# Estimates from a network trained on simulations for known or invented materials

At the ML-DFT-r2SCAN level, Y4CoC2 (Cmcm) shows a C11 of 156 GPa.

At the ML-DFT-r2SCAN level, triclinic Yb₂Zn(SO₄)₂(IrO₃)₂ (#2) shows a C11 of 191 GPa.

According to ML-DFT-r2SCAN, trigonal YLiCu₂Si₂ (#164) has a C11 of 210 GPa.

According to ML-DFT-r2SCAN, cubic Ru₂IrIn (#216) has a C11 of 338 GPa.

At the ML-DFT-r2SCAN level, tetragonal TmHfGa₁₀Cu₅ (#139) shows a C11 of 172 GPa.

According to ML-DFT-r2SCAN, orthorhombic ScTcPtCu (#47) has a C11 of 236 GPa.

According to ML-DFT-r2SCAN, trigonal SrIr₂ (#164) has a C11 of 241 GPa.

According to ML-r2SCAN+rVV10, monoclinic Sr₃Sb₃Ir₂Au (#12) has a C11 of 103 GPa.

According to ML-DFT-r2SCAN, orthorhombic Ca₃PBi (#63) has a C11 of 75 GPa.

According to ML-DFT-r2SCAN, BaSr7 (Fm-3m) has a C11 of 17 GPa.

According to ML-DFT-r2SCAN, Fe3Co4Ge8Rh (Cmcm) has a C11 of 262 GPa.

At the ML-DFT-r2SCAN level, MgZn2Cu3F15 (Immm) shows a C11 of 161 GPa.

At the ML-DFT-r2SCAN level, AlPtSn2 (P4/mmm) shows a C11 of 133 GPa.

At the ML-DFT-r2SCAN level, BaLa2Pt6 (P6/mmm) shows a C11 of 181 GPa.

At the ML-r2SCAN+U level, orthorhombic V₄UF₈ (#62) shows a C11 of 107 GPa.

At the ML-DFT-r2SCAN level, orthorhombic MgGaTi₁₄ (#38) shows a C11 of 170 GPa.